compound	functional	remark	E_form [eV/atom]
non-crystalline Al0.57Si0.28La0.15O1.64	ML-r2SCAN+rVV10	a learned potential made the glass	-3.2
amorphous Fe64Co25B7P4	ML-DFT (r2SCAN)	a learned potential made the glass	0.0
non-crystalline tin indium zinc oxide (In/(Sn+In+Zn) = 0.13, Zn/(Sn+In+Zn) = 0.07)	ML-r2SCAN+rVV10	a learned potential made the glass	-1.7
non-crystalline Si0.74Zr0.18C0.08 (ρ = 2.551 g/cm³)	ML-r2SCAN+rVV10	a learned potential made the glass	0.0
a-Ni0.72Fe0.15Si0.13	ML-DFT (r2SCAN)	a learned potential made the glass	-0.1
non-crystalline BCNH (atomic ratio B:C:N:H = 52:33:13:2, ρ = 2.817 g/cm³)	ML-r2SCAN+rVV10	a learned potential made the glass	0.1
non-crystalline Si0.68N0.28O0.04 (ρ = 2.488 g/cm³)	ML-r2SCAN+rVV10	a learned potential made the glass	-0.5
amorphous La35Ti32Nb20Al13 oxide	ML-r2SCAN+rVV10	a learned potential made the glass	-3.4
non-crystalline Si0.62O0.26C0.12 (ρ = 2.250 g/cm³)	ML-r2SCAN+rVV10	a learned potential made the glass	-0.7
a-Ta0.74P0.26	ML-DFT (r2SCAN)	a learned potential made the glass	-0.4
non-crystalline tantalum silicon oxynitride (Ta0.53Si0.47O2.035N0.153)	ML-r2SCAN+rVV10	a learned potential made the glass	-2.8
amorphous W30Al30Mn28In12 oxide	ML-r2SCAN+rVV10	a learned potential made the glass	-2.4
non-crystalline silicon aluminum zirconium oxynitride (Si0.76Al0.16Zr0.08O1.349N0.381)	ML-r2SCAN+rVV10	a learned potential made the glass	-2.6
amorphous Bi66Zr19Hf8Y7 oxide	ML-r2SCAN+rVV10	a learned potential made the glass	-2.2
non-crystalline Se0.5S0.28Ge0.22	ML-r2SCAN+rVV10	a learned potential made the glass	-0.1
non-crystalline B0.67Zr0.33 (ρ = 2.172 g/cm³)	ML-r2SCAN+rVV10	a learned potential made the glass	-0.4
amorphous Zr89Te11 oxide	ML-r2SCAN+rVV10	a learned potential made the glass	-3.4
amorphous K64Ti30Hf6 oxide	ML-r2SCAN+rVV10	a learned potential made the glass	-2.7
amorphous Zr32La27Hf21Al20 oxide	ML-r2SCAN+rVV10	a learned potential made the glass	-3.6
non-crystalline Al0.36B0.26Si0.23Zr0.15O1.69	ML-r2SCAN+rVV10	a learned potential made the glass	-3.0
non-crystalline La0.71Y0.21Ba0.08O1.46	ML-r2SCAN+rVV10	a learned potential made the glass	-3.6
non-crystalline In0.49Bi0.41Si0.1O1.55	ML-r2SCAN+rVV10	a learned potential made the glass	-1.8
a-Ti0.89Al0.11	ML-DFT (r2SCAN)	a learned potential made the glass	0.0
amorphous In96C4 oxide	ML-r2SCAN+rVV10	a learned potential made the glass	-1.8